Source of all values: a machine-learned model estimating the named method's output, not calculations or measurements. Some random noise has been added.

Our ML-r2SCAN estimate of the segregation energy (minimum dopant energy over interface sites minus its energy within the semiconductor) for interstitial Ni at the interface of Si(111) with an overlayer of Zn (hcp) (remark: an idealized interface) is about -1.4 eV.
Within ML-HSE06, the binding energy (positive if they attract) (between neutral defects) for Ga(Si)–Co(i) in zinc-blende Si0.5Ge0.5 (ordered alloy phase) comes to 0.88 eV.
System: a single Sn atom replacing Si at the Si(110) face beneath a layer of Cr₃Si (remark: an idealized interface); functional: ML-r2SCAN; bulk-to-interface segregation energy: about 0.0 eV.
For a system consisting of Mo at an interstitial site at the boundary between Ge(110) and a film of Ti (hcp) (remark: an idealized interface), the ML-r2SCAN segregation energy (negative when the best interface site is more stable than a site inside the semiconductor) is about -2.4 eV.
With exchange and correlation described by ML-r2SCAN+rVV10, the work of adhesion (energy per area to part the interface into relaxed surfaces, leaving the impurity where the energy is lower) for the interface between Ti(0001) and YF₃(001) containing H at 10.3 atoms per nm² (remark: this method failed a lab check: a work of adhesion's change between two substrates) is 1.1 J m-2.
The ML-HSE06 E_bind for neutral defects (energy cost of separating the pair) for Bi on Al's site next to Bi on N's site in wurtzite AlN (P63mc) is about 0.6 eV.
This section concerns Ca(001)/β-gallia-type Ga₂O₃(100) with B impurities at 1.4e15 cm⁻² between film and substrate (remark: this method failed a lab check: a work of adhesion's change between two substrates), whose work of separation (relaxed separated slabs minus the joined interface, per unit area, with the impurity on its preferred side) in ML-r2SCAN+rVV10 is 1.01 J m-2.
When the Os(0001)/MoN(0001) interface with a sheet density of 8.2e14 H atoms per cm² (remark: this method has passed no lab check, and failed one on pairs that react) is treated with ML-r2SCAN+rVV10, the relaxed work of separation (impurity left on the energetically preferred surface) is about 2.4 J m-2.
Within ML-HSE06, the binding energy (positive if they attract) (between neutral defects) for a defect pair of Br incorporated on the Si sublattice and Re incorporated on the Si sublattice in zinc-blende Si0.5Ge0.5 (ordered arrangement of the alloy atoms) comes to 1.8 eV.
